Machine-learning estimates for known or invented materials (not calculations).

| Crystal | Symmetry | Theory | Lowest plasmon [eV] |
|---|---|---|---|
| BaCaCu3GaZn5 | P2_1/c, No. 14 | ML-r²SCAN | 11.2 |
| Hf6PSn2 | P-62m, No. 189 | ML-r²SCAN | 17.6 |
| La3P5Ti | P6_3/mcm, No. 193 | ML-r²SCAN | 15.1 |
| Pt4ScSi2Zr | Amm2, No. 38 | ML-r²SCAN | 18.6 |